## Mg4MnTe4Se (I-4, No. 82), (120) facet
ML-r²SCAN+rVV10 results
predicted gap at face: 2.20 eV